ML-DFT (r2SCAN) predicts that Mg4Sc2Au (I4/mmm, no. 139) has a real relative permittivity (n² − k²) at 633 nm of -6.8.
ML-DFT (r2SCAN) gives BiRhSn (Pnma) a real relative permittivity (n² − k²) at 633 nm of 1.7.
ML-DFT (r2SCAN) gives Zn3InGa2Cu3Pd3 (I-42m, no. 121) a real relative permittivity (n² − k²) at 633 nm of -10.7.
ML-DFT (r2SCAN) predicts that Dy3Er3Zn7Cu8Au8 (Fm-3m, no. 225) has a real relative permittivity (n² − k²) at 633 nm of -11.5.